In place of calculations or measurements, all entries below give a machine-learned model's estimate of what the named method would yield. Some random noise has been added.

We consider Nb-terminated niobium diboride (0001) covered first with Cl at a coverage of 0.88 ML and then with indium(101) (remark: this method has passed no lab check, and failed one on pairs that react), for which the ML-estimated r²SCAN+rVV10 relaxed film-substrate work of separation is 0.62 J/m^2.
For a film of platinum(001) on Re-terminated rhenium diboride (0001) with a sheet density of 9.2e14 Mn atoms per cm² at the interface (remark: not checked against measurements), ML-estimated r²SCAN gives the interfacial work of separation as 5.1 J/m^2.
The entry for rhodium silicide (110) covered first with 11.3 atoms/nm² of Mg and then with lead(001) (remark: not checked against measurements) records the ML-estimated r²SCAN work of adhesion (energy per area to part the interface into relaxed surfaces, leaving the impurity where the energy is lower) as about 1.10 J/m^2.
Applied to an interface holding 0.88 ML of N between tin(100) and Hf-terminated strontium hafnate (101) (remark: not checked against measurements), ML-estimated r²SCAN gives the impurity-modified work of separation as about 0.2 J/m^2.
Property: relaxed separation work; system: a film of platinum(111) on ceria(111) with S impurities at 3.4e14 cm⁻² at the interface (remark: not checked against measurements); ML-estimated r²SCAN value: 0.3 J/m^2.
The value we adopt for the ML-estimated r²SCAN+rVV10 work of separation after relaxation of BaO-terminated barium zirconate (001) covered first with Al at 10.4 atoms per nm² and then with ruthenium(0001) (remark: this method failed a lab check: a work of adhesion's change between two substrates) is 0.77 J/m^2.
The relaxed work of adhesion obtained with ML-estimated r²SCAN for the nickel monoaluminide (110)/tungsten monoboride (112) interface with a sheet density of 2.6e14 Zr atoms per cm² (remark: not checked against measurements) is about 2.1 J/m^2.
ML-estimated r²SCAN+rVV10 puts the relaxed adhesion energy (work per area to split the interface, minimized over which surface keeps the impurity) for niobium(110) deposited over 13.1 atoms of Zr per square nanometre on YLF(101) (remark: this method failed a lab check: a work of adhesion's change between two substrates) at 1.0 J/m^2.
Within the ML-estimated r²SCAN approximation, the interfacial work of separation for lanthanum(111) bonded to dititanium nitride (101) with 7.0e14 atoms/cm² of Zr in between (remark: not checked against measurements) takes the value 2.20 J/m^2.
System: the palladium(001)/corundum-type alumina(11-20) stack with F at an areal density of 9.8 nm^-2 between the layers (remark: not checked against measurements); functional: ML-estimated r²SCAN; work of adhesion (energy per area to part the interface into relaxed surfaces, leaving the impurity where the energy is lower): 2.30 J/m^2.
For tin(100) on molybdenum monoboride (110) with S at an areal density of 5.4 nm^-2 trapped beneath the film (remark: this method has passed no lab check, and failed one on pairs that react), the relaxed work of adhesion at the ML-estimated r²SCAN+rVV10 level of theory is 0.6 J/m^2.
The relaxed film-substrate work of separation for nickel disilicide (110) coated with beryllium(0001), with F at an areal density of 9.8 nm^-2 at the boundary (remark: this method has passed no lab check, and failed one on pairs that react), according to ML-estimated r²SCAN+rVV10, is 1.3 J/m^2.
Result for platinum(001) on zirconium silicate (100) with a sheet density of 1.1e15 Cl atoms per cm² where the two meet (remark: this method failed a lab check: a work of adhesion's change between two substrates), ML-estimated r²SCAN+rVV10 level, relaxed interfacial work of separation: about 0.3 J/m^2.
